ML-r²SCAN predicts that V_{N} (q = 0) in Sc3TaN4 [R-3m, no. 166] (N-rich) has a ΔE_f of 3.84 eV.
ML-r²SCAN+rVV10 predicts that amorphous Ga54Al46 oxide (remark: a learned potential made the glass) has a density of 4.34 g/cm³.
ML-r²SCAN+rVV10 predicts that amorphous Ta15.5Si10.4La2.4W2.1O69.6 (remark: a learned potential made the glass) has a formation energy per atom of -3.00 eV/atom.
ML-HSE06 with spin–orbit coupling predicts that an In0.25Al0.3125Ga0.4375As/Si0.125Ge0.84375Sn0.03125 heterostructure, strained to Ge (110) (remark: this method failed a lab check) has a valence band discontinuity ΔE_v (positive if higher in In0.25Al0.3125Ga0.4375As) of -0.60 eV.
ML-r²SCAN+rVV10 gives Li3MoO5 [R-3m, no. 166] a CBM effective mass of 8.0 m0.
ML-r²SCAN+U and HSE06 predicts that CuTaO(PO4) [P-1, no. 2] has an optical permittivity ε_opt of 3.75.
ML-r²SCAN+rVV10 gives the (10-10) face of Nd5Pt3 [P6_3/mcm, no. 193] a work function φ of 3.00 eV.
ML-r²SCAN+rVV10 predicts that BL Sb2AsS2 (remark: this method failed a lab check) has a work of adhesion of 0.388 J/m².
an ML model of a learned potential gives amorphous Al18.3Si16.8Sc1.5O63.4 a density of 2.54 g/cm³.
ML-r²SCAN predicts that La3Pt2Sn4 [Pa-3] has a bulk modulus of 76 GPa.
ML-r²SCAN+rVV10 predicts that BL SrMgP2Se6 (remark: this method failed a lab check) has a work of adhesion of 0.235 J/m².
ML-r²SCAN+rVV10 predicts that monolayer PtTe2 supported on Co(10-10) has an unrelaxed work of adhesion of 1.63 J/m².
ML-r²SCAN, quasi-harmonic to first order gives Mn4Al5Fe4Hg6 [I4/mmm, no. 139] a mean linear thermal expansion coefficient at room temperature from r2SCAN of 18.3 ppm/K.
ML-r²SCAN+rVV10 with HSE06 band edges predicts that BaO(100) on In6S7(101) has a valence band discontinuity ΔE_v (positive if higher in BaO) of -1.11 eV.
ML-r²SCAN+D3 predicts that amorphous AsSbS (atomic ratio As:Sb:S = 28:29:43) (remark: a learned potential made the glass) has a predicted band gap E_g excluding band-tail states of 1.57 eV.
ML-r²SCAN predicts that the (0001) face of Ti4C3N [R-3m, no. 166] has a surface energy of 3.31 J/m².